Surrogate-model predictions for known or invented materials (not calculations):

Compound; Symmetry; Theory; B0 [GPa]
Zr₃Zn₂Al; P4/mmm; ML-DFT (r2SCAN); 110